Crystal, Symmetry, System, Functional, Remark, Ionization potential [eV]
TbTaO₄ (terbium tantalate), "I4₁/amd, No. 141", (100) surface, ML-r2SCAN meta-GGA, 4f levels left out, 7.56